NaMg$_4$Cd$_2$Bi$_3$P$_4$ (Pbcn, No. 60)
functional: ML-G0W0 with spin-orbit coupling
estimated bandgap: 0.8 eV

BaPa$_2$O$_6$ (P$\bar{3}$m1, No. 164), temperature: 300
functional: ML-r²SCAN
isotopically pure average lattice thermal conductivity at room temperature (r2SCAN, BTE): 5 W/m·K

body-centered cubic Na (110)/tetragonal BaSrTi$_2$O$_6$ (110) [perovskite (100)] interface
functional: ML-r²SCAN+rVV10
remark: this method failed a lab check
work of separation per unit area: 1.4 J m⁻²

interface between Al (001) and SiO$_2$ (100) (rutile structure)
functional: ML-r²SCAN+rVV10
remark: this method failed a lab check
interface separation energy: 0.2 J m⁻²

Ti$_2$InN MAX phase, N$_{\mathrm{i}}$ migration, path: the easiest
functional: ML-r²SCAN on a learned potential's paths
migration barrier: 1.2 eV

Hf3TeS5 (Pmn21)
functional: ML-r²SCAN+rVV10
heat of formation: -1.6 eV atom⁻¹

PdTe$_2$/GaTe monolayer
functional: ML-r²SCAN+rVV10
unrelaxed work of adhesion: 0.3 J m⁻²

Ga3InP4 (Cm), P on In's site
functional: ML-DD-RSH-CAM
remark: further charges may be stable
transition level ε(0/+) measured from the VBM: 1.3 eV